Estimated by a model fitted to DFT

Task: estimate the estimated r2SCAN result for Mn migration by the vacancy mechanism in SiC in P63mc (4H, on Si's site, paired with a vacancy of Si, charge 0).
Answer: migration energy 4.56 eV